# A fitted model's guesses for possibly hypothetical materials (not calculations)

(010)-oriented Pt2BiO4 surface (space group #2) by ML-r²SCAN => work function Φ 4.5 eV
Ba2La3Ge10Pd10 (space group P-6m2), (10-11) surface by ML-r²SCAN => work function Φ 3.5 eV